Estimates for ideal, clean interfaces

{"formula": "Pbcn Mo2C(101) on I41/amd GdVO4(100)", "xc": "surrogate r2SCAN+rVV10", "remark": "this method failed a lab check: work of separation", "separation work [J m-2]": 1.7}
{"formula": "film of C15 ScNi2(111) on L12 VIr3(111)", "xc": "surrogate r2SCAN+rVV10", "separation work [J m-2]": 5}
{"formula": "film of cubic Co2MnGa(110) on bcc V(110)", "xc": "surrogate r2SCAN+rVV10", "separation work [J m-2]": 5.3}
{"formula": "film of TiSi2(010) [Fddd] on hexagonal Mg(10-11)", "xc": "surrogate r2SCAN+rVV10", "separation work [J m-2]": 1.8}
{"formula": "film of cubic LaSb(100) on cubic Cs2PbCl6(100)", "xc": "surrogate r2SCAN+rVV10", "remark": "this method failed a lab check: work of separation", "separation work [J m-2]": 0.2}
{"formula": "Pt(111) in contact with VSi-terminated V3Si(001)", "xc": "surrogate r2SCAN+rVV10", "remark": "this method has passed no lab check, and failed one on pairs that react", "ideal work of separation (W_sep) [J m-2]": 5.4}
{"formula": "film of orthorhombic Co2Si(001) on tetragonal CuAl2(101)", "xc": "surrogate r2SCAN+rVV10", "separation work [J m-2]": 3.7}
{"formula": "film of orthorhombic Pd2B(010) on AuCu3-type TmIn3(110)", "xc": "surrogate r2SCAN+rVV10", "separation work [J m-2]": 3}